Compound	Symmetry	Case	Functional	Remark	Result
V	Fm-3m, No. 225	molybdenum dissolved at low concentration	ML-r2SCAN meta-GGA	-	heat of solution from its element -0.2 eV
Rh4Al12CN3	Cmc21, No. 36	N vacancy hopping, path: the easiest	ML-r²SCAN on a learned potential's paths	-	migration barrier 3.2 eV
ZrCu2RbCsSe4	P2, No. 3	-	ML-r²SCAN+rVV10	-	hole mass 1.8 m_e
SnLa2S5	Pbam, No. 55	Sc atom occupying a La lattice site (ScLa)	ML-r²SCAN with HSE06 band edges	further charges may be stable	transition level above valence band (0/-1) 0.9 eV
tantalum digermanide contact to SiGe (100)	-	-	ML-r²SCAN with HSE06 band edges	this method failed a lab check	electron barrier 0.7 eV
SnCu4Gd4La4SiO20	P-1, No. 2	-	ML-r²SCAN+U	-	bulk modulus 142 GPa
Bi4CoLa2	P-4m2, No. 115	-	ML-r2SCAN meta-GGA	-	shear modulus 29 GPa
amorphous Si81Mg14Y5 oxynitride with 8% N	-	-	an ML model of a learned potential	-	density 2.5 g/cm³
C4H6NiO6	P21/c, No. 14	-	ML-r²SCAN+U+rVV10 and HSE06	-	static dielectric constant 4.1
Pnma LaLuO3(100) on Pnma Ba3GeO(010)	-	-	ML-r²SCAN+rVV10 with HSE06 band edges	-	valence offset (film less substrate) -4.0 eV
P63mc BeO(10-10) on I4mm BaSrTi2O6(110) [perovskite (100)], fit 2	-	-	ML-r²SCAN+rVV10	this method failed a lab check	work of separation 1.4 J/m²
aluminum (110) contact to single-layer titanium trisulfide	-	-	ML-r²SCAN+rVV10	-	unrelaxed work of separation 2.1 J/m²